Predictions of a model fitted to DFT for materials that may not exist (not simulated directly).

Formula & Space group & Case & Functional & Remark & Result \\
\hline
Ce₃MnSi₅ & P6̄2m, hexagonal & neutral vacant Mn site, Mn-rich & ML-DFT (r2SCAN) & - & ΔE_f 0.79 eV \\
SrGa₃As₆Pd & C2/c, monoclinic & one palladium and one strontium atom with their lattice sites swapped, charge: 0 & ML-DFT (r2SCAN) & - & site-exchange energy for two neighboring atoms 2.80 eV \\
Mg₄P₆N₁₂S & I4̄3m, cubic & Ir at the S position & ML-hybrid DFT (HSE06) & further charges may be stable & acceptor ionization energy (−/0) 2.85 eV \\
bcc Co & - & W in dilute solid solution & ML-DFT (r2SCAN) & - & enthalpy of solution from the pure element 0.51 eV \\
Be2Ge5N8 & C2/m & (001) surface & ML-DFT (r2SCAN) & - & surface formation energy 1.55 J/m² \\
Nd2Sn2O7 & Fd-3m & - & ML-DFT (r2SCAN) & - & low-frequency dielectric constant 16.5 \\
HfZr₂SiO₈ & I4̄2m, tetragonal & (001)-oriented surface & ML-DFT (r2SCAN) & - & ionisation energy 7.67 eV \\
RaZnAsF & P4/nmm, tetragonal & - & ML-DFT (r2SCAN) & - & orientation-averaged linear expansion coefficient α(300 K) 16.5 10⁻⁶/K \\
amorphous 67HfO₂·8.1Al₂O₃·14.1SiO₂·10.8ZrO₂ & - & - & ML-r2SCAN+rVV10 & a learned potential made the glass & tensile modulus 137 GPa \\
Ru₄Ta₃O₁₄ & P4₂/mnm, tetragonal & - & ML-DFT (r2SCAN) & - & heat of formation -2.07 eV/atom \\
Li₂SiGe₅ & C2/m, monoclinic & - & ML-DFT (r2SCAN) & - & heat of formation -0.13 eV/atom \\
VO2F & Cmcm & (221) surface & ML-r2SCAN+rVV10 & - & ionisation energy 9.02 eV \\
Al₂MnGa & Fm3̄m, cubic & (110)-oriented surface & ML-DFT (r2SCAN) & - & ΔE_O* (r2SCAN) -1.44 eV \\
NaBaSi & Cmcm, orthorhombic & - & ML-DFT (r2SCAN) & - & ρ(300 K) 54 μΩ·cm \\
MnScAlS₄ & Imma, orthorhombic & - & ML-DFT (r2SCAN) & - & hole effective mass m_h* 0.93 mₑ \\
PtSn₂/diamond(100) Schottky junction & - & - & ML-r2SCAN with HSE06 band edges & this method failed a lab check & barrier height Φ_Bn 4.55 eV \\